Machine-learning estimates, not calculations

Within ML-predicted DFT-HSE06, W on Ga's site next to a vacancy of Ga in wurtzite GaN (space group P63mc) (remark: shallow levels aren't counted) is found to have a transition level ε(+/0) measured from the VBM of 1.14 eV.